Rough figures, taken from calculations and perturbed at random.

System: the C-vacancy pair (C_Al–Vac_O) in corundum (Al2O3) (remark: a lower state of C_Al–v_O(+4) may be missing; C_Al–v_O(+4) may not be converged; C_Al–v_O(+3) may not be converged; C_Al–v_O can rearrange into a lower defect); functional: approximate hybrid DFT (HSE06); trap level Et − Ev (+3/+4): about 0.26 eV.
The site energy inside Si0.75Ge0.25 with respect to that inside Si that approximate hybrid DFT (HSE06) assigns to Si0.75Ge0.25 on (001) Si with Zn substitution for either Ge or Si at the interface (1.69×10¹⁴/cm²) (remark: the alloy is an ordered stand-in) is about -0.4 eV.
Note that the approximate DFT (r2SCAN) three-dimensional migration energy for vacancy-mediated Re diffusion on the Pt sublattice in fcc Pt is 3.17 eV.
Question: For interfacial Ge occupying Al or Ga lattice sites in the Al0.25Ga0.75N/GaN(0001) heterostructure (0.95×10¹⁴/cm²), what is the E_seg (relative to bulk Al0.25Ga0.75N) in approximate DFT (r2SCAN)? Answer: -0.1 eV.
We consider Be_i diffusion in wurtzite AlN (charge state +2) (remark: The lowest form's or the saddle's largest moves, in the smaller cell and then in HSE06, add up to over 0.8 Å, so HSE06's value is less sure), for which the approximate DFT (r2SCAN) activation barrier for 3D migration (upper bound) is about 1.8 eV.
The value we adopt for the approximate DFT (r2SCAN) maximum E_saddle among steps that move the dopant of Al migration by the vacancy mechanism in SiC (F-43m, 3C, on Si's site, paired with a vacancy of Si, charge -1) (remark: The program warned of excitonic_instability at the lowest form or on the highest hop, so an electronic state may not be the lowest; At the highest saddle the closed shell isn't the lowest electronic state; If the spin changes on the way, to 2 unpaired electrons, the barrier in r2SCAN could be as low as 4.79 eV; If the spin changes on the way, to 2 unpaired electrons, the barrier in HSE06 could be as low as 5.42 eV) is about 4.41 eV.
